Calculated results with some random noise added

approximate HSE06 predicts that lanthanum at a hafnium site paired with zirconium replacing a hafnium atom in monoclinic HfO2 (space group P21/c) (remark: the host may rearrange around La_Hf(+2)) has a binding energy with the Fermi level at the host's own trapped hole's level of -0.15 eV. approximate HSE06 gives the Hf_Zr-Si_Zr pair in monoclinic ZrO2 (remark: some electrons of Hf_Zr–Si_Zr(-2) may be the host's own; some electrons of Si_Zr(-2) may be the host's own) a pair binding energy for a Fermi level at the conduction band's bottom of -0.1 eV. approximate HSE06 predicts that the nearest-neighbour pair of Sn on the Si sublattice and a single Si vacancy in silicon has a binding energy (positive if they attract) (Sn_Si(0) + v_Si(+1) → Sn_Si–v_Si(+1)) of 1.16 eV. approximate HSE06 predicts that a complex of O at a site normally held by N and a single N atom replacing O at nearest-neighbour separation in sinoite (Si2N2O) has an energy released by the reaction N_O(-1) + O_N(+1) → N_O–O_N(0) of 0.61 eV. approximate HSE06 gives the V_Ga-H_i complex in cubic GaAs (remark: v_Ga–H_i can rearrange into a lower defect; v_Ga can rearrange into a lower defect) a binding energy (positive if they attract) (v_Ga(-1) + H_i(+1) → v_Ga–H_i(0)) of 1.14 eV. approximate HSE06 gives Y on La's site next to interstitial O in hexagonal La2O3 (space group P-3m1) a binding energy in the neutral charge state of 0.17 eV. approximate HSE06 predicts that substitutional Al on the Ga sublattice paired with substitutional Ti on the Ga sublattice in β-Ga2O3 has a complex binding energy, Al_Ga(0) + Ti_Ga(0) → Al_Ga–Ti_Ga(0) of -0.15 eV. approximate HSE06 predicts that a nearest-neighbor pair of N on the O site and Hf replacing an Al atom in α-Al2O3 has a binding energy (positive if they attract) (Hf_Al(-1) + N_O(-1) → Hf_Al–N_O(-2)) of 0.3 eV. approximate HSE06 gives phosphorus replacing a silicon atom paired with a Si_Hf substitution in HfSiO4 (space group I41/amd) a binding energy for P_Si(+1) + Si_Hf(0) → P_Si–Si_Hf(+1) of 0.15 eV. approximate HSE06 predicts that a vacant Y site next to a H interstitial in bixbyite Y2O3 (remark: the host may rearrange around v_Y–H_i(+2); the host may rearrange around v_Y(+1)) has a binding energy (positive if they attract) (v_Y(+1) + H_i(+1) → v_Y–H_i(+2)) of 0.72 eV. approximate HSE06 gives a complex of the H interstitial and the V_Al defect at nearest-neighbour separation in wurtzite AlN (remark: v_Al can rearrange into a lower defect) a stabilization energy of the pair in v_Al(0) + H_i(+1) → v_Al–H_i(+1) of 2.74 eV. approximate HSE06 gives the Al_Mg-Ga_Mg complex in rock-salt MgO a pair binding energy for a Fermi level at the valence band's top of -0.59 eV. approximate HSE06 predicts that a complex of a single Al atom replacing Si and the F interstitial at nearest-neighbour separation in 4H-SiC has a binding energy (positive if they attract) (Fermi level at the valence band's top) of 1.3 eV. approximate HSE06 predicts that substitutional S on the O site and the O vacancy side by side in α-quartz SiO2 has a complex binding energy, S_O(0) + v_O(0) → S_O–v_O(0) of 0.35 eV. approximate HSE06 gives the O_F-H_i pair in fluorite CaF2 a binding energy of the complex formed via O_F(-1) + H_i(+1) → O_F–H_i(0) of 3.09 eV. approximate HSE06 predicts that interstitial H adjacent to one F atom in an interstitial position in c-In2O3 (remark: F_i can rearrange into a lower defect) has a binding energy in the neutral charge state of 2.91 eV. approximate HSE06 predicts that the F_O-Ti_Hf pair in HfZrO4 (space group Pc) (an ordered alloy) has a stabilization energy of the pair in F_O(+1) + Ti_Hf(+1) → F_O–Ti_Hf(+2) of 0.22 eV. approximate HSE06 gives Ta on the Sn sublattice adjacent to the Ga-on-Sn substitution in cassiterite (SnO2) a binding energy in the neutral charge state of 2.35 eV. approximate HSE06 gives Mg on Ti's site next to Na on Sr's site in tetragonal SrTiO3 (remark: sensitive to the host's soft mode; the perfect host can distort, which the reference lacks) a binding energy (positive if they attract) (Fermi level at mid-gap) of -0.26 eV. approximate HSE06 gives the Cd_In-Mg_In complex in zinc-blende InP (space group F-43m) a binding energy of the pair in charge state -1 of -0.05 eV. approximate HSE06 predicts that Fe replacing a Ga atom next to Zn at a Ga site in wurtzite GaN has a E_B (neutral) of 0.06 eV. approximate HSE06 predicts that a nearest-neighbor pair of a F_i interstitial and F substituting for O in InGaZnO4 (space group P2/m) (an ordered alloy) (remark: F_i can rearrange into a lower defect) has a binding energy, neutral complex from neutral partners of 3.25 eV. approximate HSE06 gives Al substituting for C directly beside Si at a site normally held by C in diamond (C) a fixed-charge binding energy (q = +1) of 0.43 eV. approximate HSE06 gives N on the P site paired with a H interstitial in cubic GaP an energy gain upon N_P(0) + H_i(-1) → N_P–H_i(-1) of 0.37 eV. approximate HSE06 predicts that the nearest-neighbour configuration of the Y-on-Ge substitution and one Si atom in place of a host Ge atom in hexagonal GeO2 (remark: Si_Ge–Y_Ge can rearrange into a lower defect; Y_Ge can rearrange into a lower defect) has a binding energy evaluated at the conduction band's bottom of 0.15 eV. approximate HSE06 gives C occupying one Si site paired with the Ge-on-Si substitution at nearest-neighbour distance in beta-Si3N4 (remark: the host may rearrange around C_Si–Ge_Si(-4); some electrons of C_Si–Ge_Si(-4) may be the host's own; C_Si–Ge_Si(-4) may not be converged) a binding energy associated with C_Si(-2) + Ge_Si(-2) → C_Si–Ge_Si(-4) of -0.56 eV. approximate HSE06 predicts that the Li_Zn-N_O complex in wurtzite ZnO (space group P63mc) (remark: the host may rearrange around Li_Zn–N_O(+4); a level of Li_Zn(0) may be missing; Li_Zn probably holds its hole too weakly here; the host may rearrange around N_O(+3)) has a binding energy (positive if they attract) (Fermi level at the valence band's top) of 2.58 eV. approximate HSE06 predicts that F substituting for O next to F substituting for O in cubic Sc2O3 (space group Ia-3) has a fixed-charge binding energy (q = 0) of -0.28 eV.